Surrogate-model predictions for known or invented materials.

an ML model of a learned potential gives amorphous Si<sub>22</sub>Te<sub>41</sub>Se<sub>37</sub> a density of 4.1 g/cm³.
an ML model of a learned potential predicts that amorphous Si<sub>18</sub>Te<sub>82</sub> has a density of 5.0 g/cm³.
an ML model of a learned potential predicts that amorphous Si81Ta13Al6 oxynitride with 19% N has a density of 3.1 g/cm³.
an ML model of a learned potential predicts that amorphous Si85Ta15 oxide has a density of 2.9 g/cm³.
an ML model of a learned potential gives amorphous As<sub>13</sub>Te<sub>87</sub> a density of 5.8 g/cm³.
an ML model of a learned potential gives amorphous Si44La41Mg15 oxide a density of 4.4 g/cm³.
an ML model of a learned potential gives amorphous Sc42Si39Fe19 oxide a density of 3.2 g/cm³.
an ML model of a learned potential predicts that amorphous Ga<sub>7</sub>Si<sub>3</sub>Sb<sub>14</sub>Se<sub>76</sub> has a density of 4.6 g/cm³.